Estimated by a model fitted to DFT

Q: What does ML-r²SCAN+rVV10 give for the cubic SrTl(100)/L12 CuAu3(111) interface?
A: The work of separation per unit area is 2.16 J/m^2.

Task: estimate the ML-r²SCAN+rVV10 result for the fcc Ag(111)/tetragonal ZnP2(001) interface (remark: this method failed a lab check: work of separation).
Answer: work of separation per unit area 1.14 J/m^2

Q: What does ML-r²SCAN+rVV10 give for Pm-3m MgAu(111) on R32 Ni3S2(21-31)?
A: The work of separation per unit area is 1.43 J/m^2.

Task: estimate the ML-r²SCAN+rVV10 result for Cu(111) on top of HfSi2(111) (remark: this method has passed no lab check, and failed one on pairs that react).
Answer: interface separation energy 3.01 J/m^2

Task: estimate the ML-r²SCAN+rVV10 result for the monoclinic Nb6C5(110)/hexagonal MoTe2(0001) interface (remark: this method failed a lab check: work of separation).
Answer: work of separation per unit area 1.07 J/m^2

Task: estimate the ML-r²SCAN+rVV10 result for the cubic InP(100)/tetragonal ThOS(001) interface.
Answer: work of separation per unit area 0.79 J/m^2

Q: What does ML-r²SCAN+rVV10 give for the tetragonal FePd(101)/tetragonal Cu2S(102) interface (remark: this method failed a lab check: work of separation)?
A: The work of separation per unit area is 1.63 J/m^2.

Q: What does ML-r²SCAN+rVV10 give for P-31c Ti6O(10-10) on P63/mmc V2GaC(0001)?
A: The work of separation per unit area is 4.25 J/m^2.